Estimates from a network trained on simulations for materials that may not exist (not first-principles results).

[ML-DFT-PBEsol] NdAgAs2 (space group P4/nmm) (remark: 4f levels left out): estimated band-gap energy = 0.00 eV
[ML-r2SCAN+rVV10] a-ZnO–GeO₂–La₂O₃ (78.7 mol% ZnO, 14.9 mol% GeO₂, 6.4 mol% La₂O₃) (remark: a learned potential made the glass): mass density = 5.54 g cm⁻³
[ML-hybrid DFT (HSE06)] fergusonite HoNbO₄, Nb_Ho defect (remark: further charges may be stable; 4f levels left out): acceptor ionization energy (0/-1) = 4.71 eV
[ML-HSE06 + spin-orbit coupling] Si₀.₉₃₇₅Sn₀.₀₆₂₅/ZnSe heterostructure, coherently strained to (110)-oriented GaAs (remark: this method failed a lab check): valence band lineup (Si₀.₉₃₇₅Sn₀.₀₆₂₅ measured from ZnSe) = 1.04 eV
[ML-DFT (r2SCAN)] Y₄Zr₈Ni₃Mo₉ (space group P2₁/m): compression modulus = 124 GPa
[ML-r2SCAN+rVV10 with HSE06 band edges] monoclinic Te₂O₅ (101̄)/hexagonal SrIn₂P₂ (101̄0) junction: valence band lineup (Te₂O₅ measured from SrIn₂P₂) = -3.26 eV
[ML-DFT (r2SCAN)] NiGa/Ge (110) Schottky junction: interface energy = 0.81 J/m2
[ML-r2SCAN with HSE06 band edges] ScP/Ge (110) Schottky junction (remark: this method failed a lab check): n-type Schottky barrier height = 0.48 eV
[an ML model of a learned potential] a-Ge₂₁Si₈As₄Se₆₇ (at.%): mass density = 3.71 g cm⁻³
[an ML model of a dielectric-dependent hybrid + spin-orbit coupling] PbSnO₃/LaScO₃ heterostructure, coherently strained to (001)-oriented YScO₃ (remark: this method failed a lab check): conduction band lineup (LaScO₃ measured from PbSnO₃) = 2.58 eV
[ML-r2SCAN+rVV10 with HSE06 band edges] triclinic CaGe₂O₅ (100)/antifluorite K₂Te (111) junction: valence band lineup (CaGe₂O₅ measured from K₂Te) = -2.97 eV
[ML-DFT (r2SCAN)] Nd2LiAlSe5 (space group Pnma), (001) surface (remark: 4f levels left out): ionization potential = 5.87 eV
[ML-hybrid DFT (HSE06)] Ni₁₃Al₂O₁₆ (space group Fmm2): estimated band-gap energy = 4.20 eV
[ML-DFT (r2SCAN)] Zr₁₁N₁₂ (space group P3̄1m), V_N⁰ defect, N-rich growth conditions: energy of formation = 3.30 eV
[ML-DFT (r2SCAN)] FeSn/In₂AsP (001) Schottky junction: interface energy = 1.15 J/m2
[ML-r2SCAN+rVV10] Y₂BiTe(230) slab (space group Pbcm): WF = 3.41 eV